We used a machine-learned model to estimate what the named method would give for every value below; these are not calculations or measurements. Some random noise has been added.

For Hf at an interstitial site held at the vacancy-dopant cluster N3V in Si (remark: all defects neutral), the ML-estimated HSE06 incremental interstitial binding energy is 2.2 eV.
ML-estimated HSE06 | substitutional P on the O site directly beside the Ge-on-Y substitution in bixbyite Y2O3 | pairing energy (isolated neutral defects minus neutral pair, positive if bound) | about 5.0 eV
The table lists the ML-estimated r2SCAN+rVV10 work of adhesion (energy per area to part the interface into relaxed surfaces, leaving the impurity where the energy is lower) for Sn(100) on MoN(0001) (δ-MoN structure) with Cl at a dose of 7.9e14 cm^-2 where the two meet (remark: this method has passed no lab check, and failed one on pairs that react) as 1.24 J/m2.
For monolayer MoSe2 with Be at a site normally held by Mo sitting right next to a single Hf adatom, we find the ML-estimated HSE06 association energy (energy released on pairing, with all species neutral) to be about 4.78 eV.
Our ML-estimated HSE06 estimate of the pair binding energy (neutral charge states, negative if unbound) for Sr occupying one Ge site in the first coordination shell of the Sr_Ge substitutional defect in rutile GeO2 is 0.70 eV.
The segregation energy (energy change on moving the dopant from inside the semiconductor to its most stable interface site) that ML-estimated r2SCAN assigns to an interstitial H atom at the junction of WSi2 and Ge(110) (remark: an idealized interface) is -1.4 eV.
We consider a vacancy decorated with one Sb and three N on adjacent substitutional sites in silicon, for which the ML-estimated HSE06 overall cluster binding energy (all species neutral, positive when more stable than the fully separated parts) is 9.3 eV.
With exchange and correlation described by ML-estimated HSE06, the total complex binding energy (summed formation energies of the neutral constituents minus that of the neutral cluster) for a vacant site bordered by two B and two In in substitutional positions in Si (Fd-3m) is 4.17 eV.
